Predictions of a model fitted to DFT:

| Compound | Space group | Theory | Remark | Result |
|---|---|---|---|---|
| Be3Al2In4As8 | I-4m2, no. 119 | ML-HSE | - | electronic permittivity 9.6 |
| K2AgNiBr6 | I4/m, no. 87 | ML-HSE | - | estimated band gap 0.00 eV |
| CuAlI2Br2 | C2, no. 5 | ML-HSE | - | estimated band gap 3.92 eV |
| Ca3Cu2Br8 | Cmc2_1, no. 36 | ML-HSE | - | estimated band gap 3.98 eV |
| MgFe2O4 | Fd-3m, no. 227 | ML-r²SCAN | without LO-TO splitting | top optical phonon 662 cm⁻¹ |
| LaMg3N3(0001) surface | P6_3/mmc, no. 194 | ML-r²SCAN | - | ionization potential 2.97 eV |
| Si channel with a Si0.4Zr0.6O2 dielectric | - | ML-r2SCAN with hybrid band edges | a learned potential made the glass; this method failed a lab check | electron barrier 1.57 eV |
| Co(0001) on LaScO3(001) (orthorhombic perovskite structure) | - | ML-r2SCAN+rVV10 | this method failed a lab check | work of separation 1.55 J/m² |